Estimates for ideal, clean interfaces

{"compound": "iridium (111) (Fm-3m)/hafnium (10-11) (P6_3/mmc) interface", "method": "surrogate r2SCAN+rVV10", "work of separation [J/m²]": 5.9}
{"compound": "lanthanum (111)/N-terminated ditantalum nitride (0001)", "method": "surrogate r2SCAN+rVV10", "remark": "this method has passed no lab check, and failed one on pairs that react", "work of separation [J/m²]": 3.1}
{"compound": "zinc sulfide (0001)A (P6_3mc)/hafnium disulfide (0001) (P-3m1) interface", "method": "surrogate r2SCAN+rVV10", "work of separation [J/m²]": 0.1}
{"compound": "YbHg (110) (Pm-3m)/tantalum monoboride (010) (Cmcm) interface", "method": "surrogate r2SCAN+rVV10", "work of separation [J/m²]": 2.9}